These calculated values have been blurred a little, so none is exact

approximate HSE06 predicts that the C–Ti complex (C_O–Ti_Hf) in polar orthorhombic HfO2 [Pca2_1] has a binding energy (positive if they attract) (C_O(-2) + Ti_Hf(0) → C_O–Ti_Hf(-2)) of 1.03 eV.